SrMg5Te6 (C2/m) / ML-r2SCAN+rVV10 / Poisson's ratio 0.261
HfAu2Ca2Se5 (No. 12) / ML-r2SCAN+rVV10 / Poisson's ratio 0.334
Fe3Cu20Ni8Pd (P-6) / ML-r2SCAN / Poisson's ratio 0.340
HfRbIO6 (No. 38) / ML-r2SCAN / Poisson's ratio 0.267
Zn2Au3Ga (No. 65) / ML-r2SCAN / Poisson's ratio 0.439
Fe7Ho3Ge2 (No. 166) / ML-r2SCAN / Poisson's ratio 0.248
Ti2Y3ScN6 (No. 12) / ML-r2SCAN / Poisson's ratio 0.203
CaLaCeMoO6 (Pc) / ML-r2SCAN+U / Poisson's ratio 0.318